These calculated values have been blurred a little, so none is exact

Task: estimate the approximate HSE06 hybrid DFT result for interstitial Be (Be_i) diffusion in zircon-type ZrSiO4 (doubly positive).
Answer: migration energy along [0 0 1] 0.1 eV

Task: estimate the approximate r2SCAN meta-GGA result for interstitial N (N_i) diffusion in zinc blende gallium monoarsenide (singly negative).
Answer: 3D migration barrier 1.55 eV

Task: estimate the approximate r2SCAN meta-GGA result for Ru migration by the interstitial mechanism in BN (P63/mmc) (hexagonal, charge +2).
Answer: barrier to migration along the (0 0 1) plane 2.89 eV

Task: estimate the approximate HSE06 hybrid DFT result for a defect pair of P at the S position and P at the S position (P_S–P_S) in 2H-moly disulfide (remark: P_S–P_S(-1) has its parts in two layers; P_S–P_S(-2) has its parts in two layers).
Answer: (-1/-2) charge transition level above the VBM 0.15 eV

Q: What does approximate HSE06 hybrid DFT give for a defect pair of interstitial O and interstitial O (O_i–O_i) in β-gallium sesquioxide?
A: The pairing energy for (O_i-O_i) (q = 0) formed from O_i (q = 0) + O_i (q = 0) (> 0 is attractive) is 0.2 eV.

Task: estimate the approximate HSE06 hybrid DFT result for a defect pair of Be at the Si position and O in an interstitial position (Be_Si–O_i) in 4H-carborundum (P6_3mc) (remark: Be_Si–O_i can rearrange into a lower defect).
Answer: (-1/-2) charge transition level above the VBM 2.05 eV

Task: estimate the approximate HSE06 hybrid DFT result for interstitial Sb (Sb_i) diffusion in ordered zinc blende SiGe (singly negative).
Answer: barrier to migration along the (1 -1 -1) plane 0.61 eV

Task: estimate the approximate HSE06 hybrid DFT result for a defect pair of Sc at the Hf position and W at the Hf position (Sc_Hf–W_Hf) in hafnium zirconate (HfZrO4) (Pc) (atomically ordered alloy) (remark: some electrons of Sc_Hf–W_Hf(-4) may be the host's own; some electrons of Sc_Hf–W_Hf(-5) may be the host's own).
Answer: (-4/-5) charge transition level below the CBM -0.07 eV

Q: What does approximate HSE06 hybrid DFT give for a defect pair of an O vacancy and H in an interstitial position (V_O–H_i) in rhombohedral lanthanum aluminium oxide (R-3c) (remark: the atom fills the vacancy)?
A: The pairing energy for (V_O-H_i) (q = +1) formed from V_O (q = 0) + H_i (q = +1) (> 0 is attractive) is 3.81 eV.

Task: estimate the approximate HSE06 hybrid DFT result for C on Al's site next to N on O's site in α-Al2O3 (R-3c) (remark: C_Al–N_O(-4) has rearranged away from the named sites; C_Al–N_O(-4) may not be converged; the host may rearrange around C_Al–N_O(-4); the host may rearrange around C_Al(-3)).
Answer: pairing energy for (C_Al-N_O) (q = -4) formed from C_Al (q = -3) + N_O (q = -1) (> 0 is attractive) -0.61 eV

Q: What does approximate HSE06 hybrid DFT give for a defect pair of Sc at the Ga position and a N vacancy (Sc_Ga–V_N) in wurtzite gallium mononitride?
A: The (0/-1) charge transition level above the VBM is 2.84 eV.

Task: estimate the approximate HSE06 hybrid DFT result for As on Si's site next to C on Si's site in diamond cubic Si (Fd-3m).
Answer: pairing energy for (As_Si-C_Si) (q = +1) formed from As_Si (q = +1) + C_Si (q = 0) (> 0 is attractive) -0.68 eV

Q: What does approximate HSE06 hybrid DFT give for Zr on Si's site next to interstitial H in α-quartz SiO2 (P3221)?
A: The pairing energy for Fermi energy at mid-gap (> 0 is attractive) is 0.54 eV.

Task: estimate the approximate HSE06 hybrid DFT result for a defect pair of C at the Si position and O in an interstitial position (C_Si–O_i) in beta-trisilicon tetranitride (remark: some electrons of C_Si–O_i(-6) may be the host's own; C_Si–O_i(-6) may not be converged; C_Si–O_i can rearrange into a lower defect; C_Si(-4) can rearrange into a lower defect; some electrons of C_Si(-4) may be the host's own; C_Si(-4) may not be converged; the host may rearrange around O_i(-2)).
Answer: pairing energy for (C_Si-O_i) (q = -6) formed from C_Si (q = -4) + O_i (q = -2) (> 0 is attractive) -1.37 eV

Task: estimate the approximate HSE06 hybrid DFT result for a defect pair of Hf at the Ge position and P at the Ge position (Hf_Ge–P_Ge) in alpha-quartz germanium(IV) oxide (P3_121).
Answer: pairing energy for (Hf_Ge-P_Ge) (q = +1) formed from Hf_Ge (q = 0) + P_Ge (q = +1) (> 0 is attractive) 0.24 eV

Task: estimate the approximate HSE06 hybrid DFT result for Ti on In's site next to interstitial H in bixbyite In2O3 (Ia-3).
Answer: pairing energy for (Ti_In-H_i) (q = +2) formed from Ti_In (q = +1) + H_i (q = +1) (> 0 is attractive) -0.2 eV

Q: What does approximate HSE06 hybrid DFT give for interstitial Ru (Ru_i) diffusion in bixbyite scandium sesquioxide (singly positive, unpaired electrons: 1)?
A: The 3D migration barrier is 1.97 eV.

Task: estimate the approximate HSE06 hybrid DFT result for Al on Si's site next to a vacancy of N in Si2N2O (Cmc21) (remark: Al_Si–v_N can rearrange into a lower defect; v_N can rearrange into a lower defect).
Answer: pairing energy for (Al_Si-V_N) (q = -2) formed from Al_Si (q = -1) + V_N (q = -1) (> 0 is attractive) -0.83 eV

Q: What does approximate HSE06 hybrid DFT give for a defect pair of C at the O position and an O vacancy (C_O–V_O) in ferroelectric orthorhombic hafnium(IV) oxide?
A: The (+2/0) charge transition level below the CBM is 3.15 eV.

Q: What does approximate HSE06 hybrid DFT give for Ge on Y's site next to Si on Y's site in cubic Y2O3 (Ia-3)?
A: The (+2/0) charge transition level above the VBM is 3.63 eV.

Q: What does approximate HSE06 hybrid DFT give for Ti migration by the vacancy mechanism in ZrO2 (P21/c) (monoclinic, on Zr's site, paired with a vacancy of Zr, charge -4)?
A: The migration energy along [0 0 1] is 2.28 eV.

Task: estimate the approximate HSE06 hybrid DFT result for interstitial S (S_i) diffusion in rutile tin(IV) oxide (doubly positive).
Answer: migration energy along [0 0 1] 0.96 eV

Task: estimate the approximate HSE06 hybrid DFT result for a defect pair of Ga at the Sn position and K at the Sn position (Ga_Sn–K_Sn) in romarchite (tin(II) oxide).
Answer: (0/-2) charge transition level above the VBM 0.54 eV

Task: estimate the approximate HSE06 hybrid DFT result for a defect pair of Cl at the O position and Cu at the Zn position (Cl_O–Cu_Zn) in wurtzite zinc monoxide.
Answer: pairing energy for (Cl_O-Cu_Zn) (q = 0) formed from Cl_O (q = +1) + Cu_Zn (q = 0) + e⁻ (> 0 is attractive) 1.01 eV